| crystal | symmetry | case | theory | remark | result |
|---|---|---|---|---|---|
| YCo4Si6Ge6 | Im-3, No. 204 | Ge and Co on each other's sites, charge: 0 | ML-DFT-r2SCAN | - | defect formation energy E_form of a closely spaced antisite pair 2.81 eV |
| amorphous InGeTeSe (atomic ratio In:Ge:Te:Se = 10:26:33:31) | - | - | ML-DFT-r2SCAN | a learned potential made the glass | DC dielectric constant 19.4 |
| amorphous Lu0.8Hf0.2O1.6 on GaAs | - | - | ML-r2SCAN with hybrid band edges | a learned potential made the glass; this method failed a lab check | electron injection barrier 1.96 eV |
| Pnma TiB(001)/R3m KNO3(11-20) Schottky contact | - | - | ML-r2SCAN+rVV10 with HSE06 band edges | this method failed a lab check | electron barrier height 1.10 eV |
| CsTh2As3 | P6_3/mmc, No. 194 | - | ML-r2SCAN+rVV10 | - | ΔHf -1.29 eV per atom |
| TiO | Fd-3m, No. 227 | (100)-oriented surface | ML-DFT-PBEsol | - | WF 2.56 eV |
| KCdTiOF5 | Imma, No. 74 | - | ML-DFT-HSE06 | - | estimated energy gap 5.31 eV |
| ordered ScAs0.8P0.2 | I4/m, No. 87 | - | ML-DFT-r2SCAN | - | ΔHf -1.60 eV per atom |
| NdInO3 | Pnma, No. 62 | (201)-oriented surface, from the bulk band edges | ML-DFT-r2SCAN | 4f levels left out | ionization potential 6.23 eV |
| LaNiSb | I4_1md, No. 109 | - | ML-DFT-r2SCAN | - | plasma energy 1.75 eV |
| LaSeF | P6_3/mmc, No. 194 | (11-22)-oriented surface | ML-DFT-r2SCAN | - | E_surf 0.68 J/m^2 |
| Bi(0001) on SrO(001) (rock salt structure) | - | - | ML-r2SCAN+rVV10 | this method failed a lab check | work of separation (WoS) 0.36 J/m^2 |
| YZnC2 | Pnma, No. 62 | - | ML-DFT-r2SCAN | - | estimated energy gap 0.00 eV |
| changchengite (BiIrS) | - | v_{Ir} center, growth conditions most conducive to defect formation | ML-r2SCAN with HSE06 band edges | further charges may be stable | formation energy for EF in the middle of the band gap 2.01 eV |
| Nb6IrLi | P4/mmm, No. 123 | (312)-oriented surface | ML-DFT-r2SCAN | - | WF 3.71 eV |
| La5ZnAl4 | P4/mmm, No. 123 | (100)-oriented surface | ML-DFT-r2SCAN | - | E_surf 1.11 J/m^2 |